Estimates, from a fitted model

For each compound: ML-estimated melting point [K]; ML-estimated mean atomic volume [Å^3]; ML-estimated shear modulus [GPa]; ML-estimated enthalpy of formation [eV/atom]; ML-estimated Debye temperature Θ_D [kelvins]
La0.92Ga0.08Te1.007O0.015: 1902, 33.2, 24.1, -1.77, 185
NdEuGeO5: 1983, 14.02, 49.9, -3.11, 371
K9CeS6 (I4/m, no. 87): 1218, 31.3, 11.8, -1.53, 236
CaO6: 586, 14.09, 12.9, -0.84, 310
K2Se5: 623, 29.8, 9.5, -0.63, 173
Li3InS3: 1212, 19.74, 19.8, -1.27, 334
ZrFe: 1805, 16.30, 65, -0.19, 391
Bi2Si3S2: 967, 24.7, 18.3, -0.29, 201